Estimates, from a fitted model

For each compound: ML-estimated shear modulus [gigapascals]; ML-estimated average atomic volume [Å³]
Pb₀.₉₂Si₀.₀₈ is 10.0, 30.4
Mg2 S1 [P-62m, hexagonal] is 26.9, 19.79
As1 Hf2 Mo5 is 101, 16.53
B4Ge is 136, 9.89
Fe7 Nb6 Tb1 is 72, 14.97
Sn0.101Ge0.909Te is 18.9, 27.7
F6Ni2Zn is 44.6, 11.16
ZrCoMo is 55, 16.01
NaCdSb is 13.5, 27.0
Y₀.₉₁Ca₀.₀₉CrO₃ [Pnma, orthorhombic] is 108, 10.92
Ca6 O23 is 23.8, 13.21
B1 Mo1 Sn1 is 100, 14.41
S4 Sc3 is 46.9, 19.74
Zr₁.₅₉Ni₂Sn₁.₄₁ is 68, 16.97
In1 Mo1 V1 is 76, 16.55
Gd4 O13 Sc6 Te2 is 58, 14.87
Fe0.874Cr0.046O is 53, 10.15
EuFe₂As₀.₈₈P₁.₁₂ is 49.4, 17.01
Al1 Ge3 Na1 O8 is 37.9, 12.58
Cr1 Fe2 S5 Y1 is 36.9, 18.14
Na₂.₁Yb₃.₉InAs₄ is 27.0, 24.4
Tl₂Ga₀.₁₃Si₀.₈₇O₃ is 15.8, 18.22
Ba1 Te3 Ti1 is 16.5, 31.6
CrOF is 73, 10.75
F27 Pt2 Rb1 Zn1 Zr4 is 18.0, 14.70
SrLi9ZrTa3O15 is 65, 10.39
Ga2Co3Ge3O12 is 78, 10.42
Al1 O1 Ti2 is 88, 13.02
W2S5Bi2O20 is 23.5, 13.94
Ni₀.₂Hg₀.₈F₂ is 19.0, 13.54
Au2 C2 Ti1 is 56, 13.32
TlBr3 is 5.7, 33.8